Estimates, from a fitted model

compound | ML-estimated highest Raman-active frequency [wavenumbers]
Rb0.01CI3.99, 820
monoclinic Ga₂SiNCl₁₂ (P2₁/c), 863
Cd₂SiS₄, 534
CsLiBr₂, 221
CuO₂Br, 715
Sr(NH3)2Br2, 2649
KLiZnBi₂O₅, 683
cubic GeBiAgSe₄ (Fd3̄m), 249
Co₂HO₅P, 2622
Mg₂As₁.₅₄P₀.₄₆O₇, 1118
BaTiFeBiO₆, 733
LaMgO3, 656
AuI₃, 183
Ba₃As₅In₃, 217
Ba₁₂Fe₁₄O₃₃, 719
NaAuC₂N₂, 2203
cubic Rb₂LiMn(CN)₆ (Fm3̄m), 2127
As₂Pd₃S₈, 482
P₂S, 560
NaGeNO (Pnma), 898
NdCo₃B₄O₁₂, 1335
Co2SiNiS4, 493
Na₇I₃O₂, 374
Sr2FeH6, 1742